Ca4Rh3 (I-43d) was studied in ML-r2SCAN, where its formation energy equals -0.24 eV per atom.
A (10-4)-oriented surface of SrGeSe2 (P21/c) was studied in ML-r2SCAN+rVV10, where its ionization potential equals 4.53 eV.
Within ML-RPBE, a (001)-oriented surface of HfTaSe (P4/nmm) is found to have an adsorption energy of N by RPBE of 2.05 eV.
a-Y2O3-CaO (40 mol% CaO, balance Y2O3) was studied in ML-r2SCAN with HSE06's shift (remark: a learned potential made the glass; this method failed a lab check), where its estimated Tauc gap equals 5.00 eV.
Within ML-r2SCAN+rVV10, an YCrO3(001)/SrCN2(01-12) stack (remark: this method failed a lab check) is found to have a work of separation of 1.37 J/m².
Within ML-r2SCAN, a single arsenic impurity atom in tin (I41/amd) is found to have a heat of solution from its element of 0.23 eV.
Within ML-r2SCAN+rVV10 with HSE06 band edges, Zn(0001) on top of ScPO4(100) is found to have an electron barrier of 1.70 eV.
Pb(111) on top of SrMoO4(001) was studied in ML-r2SCAN+rVV10 (remark: this method failed a lab check), where its work of separation equals 0.34 J/m².
Within ML-HSE06, a (021)-oriented surface of Cs2MnO2 (Ibam) (from the bulk band edges) is found to have an ionization potential of 2.08 eV.
Within ML-r2SCAN+rVV10, the (201) surface of KGdTe4 (P4/nbm) is found to have a surface energy of 0.49 J/m².
Within ML-r2SCAN, BaTi2CN2 (P-3m1) is found to have a bulk modulus of 181 GPa.
A (001)-oriented surface of In5S7 (C2/m) was studied in ML-r2SCAN, where its adsorption energy of N by r2SCAN equals 1.49 eV.
Within ML-HSE06 with spin–orbit coupling, In0.5Al0.5As0.5Sb0.5/In0.3125Al0.375Ga0.3125As0.3125Sb0.6875 on GaSb(001) (remark: this method failed a lab check) is found to have a hole barrier from the first layer into the second of -0.21 eV.
Within ML-r2SCAN on a learned potential's paths, oxygen vacancy diffusion in In3CrO6 (Ia-3) (ion charge: -2, path: the easiest) is found to have a migration barrier of 0.97 eV.
S vacancy in Cu2Hg3SiS6 (P-1) was studied in ML-HSE06 (remark: further charges may be stable), where its transition level above valence band (+1/0) equals 0.52 eV.
the HgxZn1−xTe (x = 0.6875)/Zn0.125Cd0.125Mg0.75Te heterojunction, coherently strained to (001)-oriented CdTe was studied in ML-HSE06 with spin–orbit coupling (remark: this method failed a lab check), where its electron barrier from the first layer into the second equals 1.45 eV.
Within ML-r2SCAN, amorphous SiO2/HfO2 with a mixed-oxide dipole layer (75% Ho, 25% Te) (remark: a learned potential made the glass; this method failed a lab check; the HfO2 is largely crystalline) is found to have a threshold shift of -0.391 V.
Within ML-r2SCAN+rVV10, a-C0.51H0.49 (ρ = 2.680 g/cm³) (remark: a learned potential made the glass) is found to have a Young's modulus of 490 GPa.
Within ML-r2SCAN, a (10-10)-oriented surface of germanium carbide (P63mc) (from the bulk band edges) is found to have an ionization potential of 5.53 eV.
Within ML-r2SCAN, Li2BaSnTe4 (I-42m) (at 300 K) is found to have an isotopically pure lattice thermal conductivity of 1.44 W/(m K).
Within ML-r2SCAN, the (010) surface of Y2(SeO4)3 (Pbcn) is found to have an ionization potential of 8.20 eV.
Mg8Sc2B6Ir15 (Pmmm) was studied in ML-r2SCAN, where its plasma energy in r2SCAN equals 4.30 eV.
Pd(111) on top of Y2Si2O7(110) was studied in ML-r2SCAN+rVV10 with HSE06 band edges, where its electron barrier equals 3.15 eV.
Within ML-HSE06, BaAgW2O8 (P-1) is found to have an estimated band gap of 1.56 eV.
Within ML-r2SCAN with HSE06 band edges, Nb3Ge on GaN(000-1) (remark: this method failed a lab check) is found to have an electron barrier of 0.82 eV.
A (51-1)-oriented surface of Y6SnS5 (C2/m) was studied in ML-RPBE, where its adsorption energy of N by RPBE equals 0.14 eV.
Within ML-PBEsol, a (10-10)-oriented surface of Sc3TaC2 (R-3m) is found to have a work function of 3.22 eV.
A neutral V_Se center in Mg2AlZn3AsSe5 (R3m) (Se-rich) was studied in ML-r2SCAN, where its formation energy equals 4.00 eV.
Within ML-PBEsol, Ti4CoPd (P4/mmm) is found to have a bulk modulus of 157 GPa.
Within ML-r2SCAN+rVV10, SnGe2O5 (P21/c) is found to have an estimated band gap of 2.44 eV.
Within ML-r2SCAN with HSE06 band edges, a Cl_O center in BiSbO3 (P21/c) (remark: further charges may be stable) is found to have a transition level above valence band (+1/0) of 2.71 eV.
A (10-17)-oriented surface of Bi2GeS (R-3m) was studied in ML-r2SCAN+rVV10, where its work function equals 4.17 eV.